Approximate values from a learned model for materials that may not exist.

ML-r²SCAN+rVV10 run on amorphous S52Ca35B13 oxynitride with 60% N (remark: a learned potential made the glass) finished: ΔE_form = -1.54 eV/atom
ML-r2SCAN run on AgMn5S8 in F-43m, (100) surface finished: surface energy σ = 0.44 J m⁻²